Surrogate-model predictions

{"formula": "LiZn(111)/WS2(0001)", "xc": "ML-estimated r2SCAN+rVV10", "remark": "this method failed a lab check: work of separation", "work of interfacial separation [J/m2]": 0.74}